Rough figures, taken from calculations and perturbed at random

[approximate HSE] GaN, (H_{i}–Sc_{Ga}) defect complex: E_bind (n-type limit, EF = Ec, positive = bound) = 0.67 eV
[approximate HSE] alpha-quartz SiO2 (P3221), Ge on Si's site next to interstitial H: E_bind ((Ge_{Si}–H_{i}) (q = -1) from Ge_{Si} (q = 0) + H_{i} (q = -1), positive = bound) = 1.22 eV
[approximate HSE] SiC (F-43m), Sb migration by the vacancy mechanism, 3C, on Si's site, paired with a vacancy of Si, charge 0, unpaired electrons: 1: ΔEm for 3D migration = 4.91 eV
[approximate HSE] monoclinic ZrO2 (P21/c), Al on Zr's site next to a vacancy of O (remark: the host may rearrange around Al_Zr(+1)): E_bind (Fermi level at the host's own trapped hole's level, positive = bound) = 0.75 eV
[approximate r²SCAN] corundum Al2O3 (R-3c), Br diffusing interstitially, -1 charge state: ΔEm for 3D migration = 1.53 eV